Nb0.8Mg0.2Se1.89N0.21/single-layer MoS2 insulator-semiconductor interface by ML-r²SCAN with hybrid band edges (remark: a learned potential made the glass; this method failed a lab check) => electron barrier 0.88 eV
Sm5Ir2Mg [I4/mcm] by ML-r²SCAN, quasi-harmonic to first order => mean linear thermal expansion at 300 K by r2SCAN 13.4 10⁻⁶/K
I4/mcm Mo5Si3(100)/Pm-3m LaAlO3(100) Schottky contact, coincidence cell 2 by ML-r²SCAN+rVV10 with HSE06 band edges (remark: this method failed a lab check) => electron barrier 1.09 eV
a-Hf–B–La–O (26.1 at.% Hf, 7.3 at.% B, 1.4 at.% La and 65.2 at.% O) by ML-r²SCAN (remark: a learned potential made the glass) => static dielectric constant 16.4
Rb3Pu(PO4)2 [C2/m] by ML-HSE => estimated band gap 3.60 eV
Ag2MnF5 [C2/c] by ML-r²SCAN+U => hole mass 5.3 m_e
Cr4P4H4ICl3 [Fmmm] by ML-r²SCAN+rVV10 => formation energy -0.60 eV per atom
Tl3Ru/HfSiO4 interface, interfacial oxygen 2 nm⁻² by ML-r²SCAN (remark: a learned potential made the glass) => unrelaxed work of separation 0.78 J/m²
SrFe6Co7Ru3 [Immm] by ML-r²SCAN => estimated band gap 0.00 eV
Lu(SeO3)F [P21/m], Cr_Lu center by ML-r²SCAN with HSE06 band edges (remark: further charges may be stable) => transition level above valence band (0/-1) 3.83 eV
Mg3In4Al [I4/mmm] by ML-r²SCAN => bulk modulus 49.4 GPa
Sr3Ca(O2)4 [I4/mcm], temperature: 300 by ML-r²SCAN => mean lattice thermal conductivity with one isotope of each element at 300 K by the Boltzmann equation in r2SCAN 3.5 W/(m K)
crystalline Pt3AlN4/ZrO2 interface, interfacial oxygen 7 nm⁻² by ML-r²SCAN (remark: a learned potential made the glass; this method failed a lab check) => effective work function 5.19 eV
Pt3Sn(111)–Si-ended La2SiO5(010) (X1 oxyorthosilicate structure) interface by ML-r²SCAN+rVV10 (remark: this method failed a lab check) => work of separation 0.90 J/m²
Mg8SiTe4S6 [P63/mmc], v_Te center by ML-HSE (remark: further charges may be stable) => transition level above valence band (0/-1) 1.67 eV
Sr28H18Eu2N4O16S2 [P-1] by ML-r²SCAN+rVV10 => bulk modulus 56 GPa